Surrogate-model predictions

{"compound": "GaSb", "system": "Au_int carrying total charge +1, zinc-blende", "method": "ML-predicted r2SCAN", "rate-limiting migration barrier [eV]": 0.36}
{"compound": "β-Ga2O3", "system": "Mn occupying one Ga site and an interstitial Ga atom side by side", "method": "surrogate HSE06", "binding energy at E_F = the conduction band's bottom [eV]": 1.04}
{"compound": "α-GaN", "system": "interstitial Li next to interstitial N", "method": "ML-estimated HSE06", "binding energy (positive if they attract) (between neutral defects) [eV]": 2}
{"compound": "diamond cubic Si", "system": "Ni_Si substitution paired with interstitial cobalt", "method": "ML-HSE06", "E_B (neutral) [eV]": 1.28}
{"compound": "rock-salt MgO", "system": "I substituting for O paired with substitutional Ti on the Mg sublattice", "method": "surrogate HSE06", "charge-conserving binding energy for I_O(+1) + Ti_Mg(0) → I_O–Ti_Mg(+1) [eV]": 0.71}
{"compound": "C54 TiSi2", "system": "Be(Si) diffusing via V(Si)", "method": "ML-predicted r2SCAN", "migration enthalpy [eV]": 0.95}
{"compound": "InGaAs2", "space_group": "P-4m2", "system": "interstitial Cr atoms carrying total charge +2, ordered zinc-blende", "method": "ML-HSE06", "migration barrier [eV]": 0.68}
{"compound": "α-quartz GeO2", "space_group": "P3121", "system": "Ba on Ge's site next to I on O's site", "method": "surrogate HSE06", "binding energy (attraction positive) for Ba_Ge(0) + I_O(+1) → Ba_Ge–I_O(+1) [eV]": 2.8}
{"compound": "ZrO2", "system": "0 state of Co on interstitial sites, monoclinic", "method": "ML-HSE06", "long-range migration barrier [eV]": 2.04}
{"compound": "bixbyite In2O3", "system": "Hf on In's site next to interstitial N", "method": "surrogate HSE06", "pair binding energy at total charge 0 [eV]": 1.03}
{"compound": "wurtzite AlN", "system": "interstitial H paired with the Li interstitial at nearest-neighbour distance", "method": "surrogate HSE06", "binding energy in the neutral charge state [eV]": 4.19}
{"compound": "4H-SiC", "space_group": "P63mc", "system": "B on C's site next to F on C's site", "method": "ML-predicted HSE06", "remark": "shallow levels aren't counted", "+2/0 level relative to the VBM [eV]": 1.41}